- CuPSe3 (space group Cm, monoclinic): ML-r²SCAN+rVV10 shear elastic modulus 14.6 GPa
- SrZr2O5 (space group P42/mnm, tetragonal): ML-r²SCAN bulk modulus 148 GPa
- Er2Pt in contact with 4H-SiC(000-1): ML-r²SCAN areal energy density of the interface 1.28 J/m^2
- zirconium trialuminide (001) [I4/mmm]/Ba2ZrO4(110) [I4/mmm]: ML-r²SCAN+rVV10 with HSE06 band edges (remark: this method failed a lab check) n-type SBH 0.70 eV
- largely disordered Re3Pt on amorphous HfSiO4: ML-r²SCAN (remark: a learned potential made the glass) unrelaxed work of adhesion 1.31 J/m^2
- AlOF (space group P4/nmm), temperature: 300: ML-r²SCAN isotopically pure average lattice thermal conductivity at 300 K (r2SCAN, BTE) 14.3 W m-1 K-1
- Rb4ScIn3S8 (space group Cc, monoclinic): ML-r²SCAN+rVV10 bulk modulus 24.2 GPa
- barium titanate/Sr0.5Ca0.5HfO3 heterojunction grown on K0.5Ag0.5TaO3(001): an ML model of a dielectric-dependent hybrid with spin–orbit coupling (remark: this method failed a lab check) Ev(first layer) - Ev(second layer) 0.79 eV